Neural-network predictions for real and hypothetical materials (not calculations):

crystal  method  remark  electron barrier [eV]
Sc5Si3 on Si(111), with segregated Er  ML-r²SCAN with HSE06 band edges  this method failed a lab check; 4f levels left out  0.2
AuGa deposited on AlGaN2(10-10)  ML-r²SCAN with HSE06 band edges  this method failed a lab check  1.8
BaGe6 on Cd2SeTe(001)  ML-r²SCAN with HSE06 band edges  this method failed a lab check  -0.3
AuCu3 on GaAs(110)  ML-r²SCAN with HSE06 band edges  this method failed a lab check  0.7
PtSn4 on Si(001)  ML-r²SCAN with HSE06 band edges  this method failed a lab check  0.6
NbNi3 deposited on CdZnTe2(110)  ML-r²SCAN with HSE06 band edges  this method failed a lab check  0.5
Pt5Ga3 deposited on ZnO(000-1)  ML-r²SCAN with HSE06 band edges  this method failed a lab check  0.1
YGe on 4H-SiC(0001)  ML-r²SCAN with HSE06 band edges  this method failed a lab check  1.1
YPd3 on InP(001)  ML-r²SCAN with HSE06 band edges  this method failed a lab check  0.3
ZrC deposited on O-terminated diamond(110)  ML-r²SCAN with HSE06 band edges  this method failed a lab check  3.4
NbIr3 on H-terminated diamond(001)  ML-r²SCAN with HSE06 band edges  this method failed a lab check  4.7
Sc3CoC4 deposited on c-BN(001)  ML-r²SCAN with HSE06 band edges  this method failed a lab check  3.1
ScB2 deposited on AlGaN2(10-10)  ML-r²SCAN with HSE06 band edges  this method failed a lab check  1.8
NbCrN deposited on ZnO(0001)  ML-r²SCAN with HSE06 band edges  this method failed a lab check  -0.6
ErS deposited on Ge(110)  ML-r²SCAN with HSE06 band edges  this method failed a lab check; 4f levels left out  0.8
IrGa deposited on GaN(10-10)  ML-r²SCAN with HSE06 band edges  this method failed a lab check  1.1